Estimates, from a fitted model

# ML-estimated Young modulus [GPa]; ML-estimated characteristic Debye temperature [K]
HfCoBi [F4̄3m]: 178, 280
MoAsRu: 245, 370
Ti0.39Ta0.58V0.027Hf0.003C: 522, 660
Ni₅Co: 228, 460
Ti₀.₀₉Ta₀.₉₁C: 521, 610
SnMn₃O: 118, 310
V₀.₆₁Fe₂.₃₉Ge: 206, 430
Yb3NbO7: 197, 420
YCo₃.₇Fe₁.₃: 141, 350
Er₄Si₃: 129, 310
PdFeO₂: 182, 430
Ti₀.₃₈Nb₀.₆₂C: 507, 830
La₃SeO₃: 119, 320
Ta5MoC6 [Fm-3m]: 500, 600
MoC (molybdenum monocarbide): 546, 760
ScY₃O₆: 188, 520